# Surrogate-model predictions for known or invented materials (not first-principles results)

formula	functional	remark	elastic modulus [GPa]
Co–Hf–Ga glass (81 at.% Co, 13 at.% Hf and 6 at.% Ga)	ML-DFT-r2SCAN	a learned potential made the glass; the modulus is about 15% above a fully relaxed glass's	146
amorphous Ge30Si24Te23Se23	ML-r2SCAN+rVV10	a learned potential made the glass	32.9
As–Sb–S glass (25 at.% As, 14 at.% Sb and 61 at.% S)	ML-r2SCAN+rVV10	a learned potential made the glass	16.1
Si-Y-Ca-O-N glass (cation ratio Si:Y:Ca = 76:15:9, N/(N+O) = 0.46)	ML-r2SCAN+rVV10	a learned potential made the glass	132
Sb–Se glass (18 at.% Sb and 82 at.% Se)	ML-r2SCAN+rVV10	a learned potential made the glass	15.2
Al0.47La0.46P0.07Ox glass	ML-r2SCAN+rVV10	a learned potential made the glass	89
Ni–La–W glass (51 at.% Ni, 37 at.% La and 12 at.% W)	ML-DFT-r2SCAN	a learned potential made the glass; the modulus is about 15% above a fully relaxed glass's	49.0
In0.46Sn0.3Si0.24Ox glass	ML-r2SCAN+rVV10	a learned potential made the glass	101
Co–Ti–Ta–B glass (55 at.% Co, 21 at.% Ti, 14 at.% Ta and 10 at.% B)	ML-DFT-r2SCAN	a learned potential made the glass; the modulus is about 15% above a fully relaxed glass's	158
Ta0.58Si0.33La0.09Ox glass	ML-r2SCAN+rVV10	a learned potential made the glass	76
amorphous La90Si10 oxynitride with 10% N	ML-r2SCAN+rVV10	a learned potential made the glass	77
amorphous Sn74La19Zr7 oxynitride with 29% N	ML-r2SCAN+rVV10	a learned potential made the glass	106
Ti0.62La0.26Ge0.12Ox glass	ML-r2SCAN+rVV10	a learned potential made the glass	101
amorphous Hf52Ti26Al22 oxide	ML-r2SCAN+rVV10	a learned potential made the glass	145
Si-Al-B-Ca-O-N glass (cation ratio Si:Al:B:Ca = 55:18:16:11, N/(N+O) = 0.29)	ML-r2SCAN+rVV10	a learned potential made the glass	103
amorphous As3Pb61Se36	ML-r2SCAN+rVV10	a learned potential made the glass	25.2
silicon-carbon glass (54 at.% Si and 46 at.% C, 2.056 g/cm3)	ML-r2SCAN+rVV10	a learned potential made the glass	128
amorphous Si92Ca8 oxynitride with 25% N	ML-r2SCAN+rVV10	a learned potential made the glass	102
Si-B-Al-Zr-O-N glass (cation ratio Si:B:Al:Zr = 59:23:13:5, N/(N+O) = 0.25)	ML-r2SCAN+rVV10	a learned potential made the glass	94
Mg0.53Hf0.47Ox glass	ML-r2SCAN+rVV10	a learned potential made the glass	140
Sn0.57Si0.21In0.11Zr0.11Ox glass	ML-r2SCAN+rVV10	a learned potential made the glass	110
Ge–Se–S glass (16 at.% Ge, 40 at.% Se and 44 at.% S)	ML-r2SCAN+rVV10	a learned potential made the glass	11.5
Zn0.53Si0.29In0.18Ox glass	ML-r2SCAN+rVV10	a learned potential made the glass	87
SrMgHfOx glass (Sr:Mg:Hf = 83:10:7)	ML-r2SCAN+rVV10	a learned potential made the glass	59